Estimated by a model fitted to DFT

* wurtzite GaN, 1NN complex of the I-on-N substitution with the N vacancy: estimated HSE06 binding energy in the neutral charge state 1.67 eV